Surrogate-model predictions

{"compound": "cubic TiW (110) [bcc (110)] on top of orthorhombic Ba2ZnAs2 (010)", "method": "estimated r2SCAN+rVV10", "remark": "this method failed a lab check: work of separation", "work of separation W_sep [J m⁻²]": 1.41}
{"compound": "tetragonal Zr5Te4 (110) on top of rock-salt InTe (111)", "method": "estimated r2SCAN+rVV10", "work of separation W_sep [J m⁻²]": 0.72}
{"compound": "P42/nmc HfO2(101) on Pm-3m Na3OCl(110)", "method": "estimated r2SCAN+rVV10", "work of separation W_sep [J m⁻²]": 0.54}
{"compound": "I4/mcm V5Si3(100) on Fm-3m Tl2PtCl6(100)", "method": "estimated r2SCAN+rVV10", "remark": "this method failed a lab check: work of separation", "work of separation W_sep [J m⁻²]": 1.27}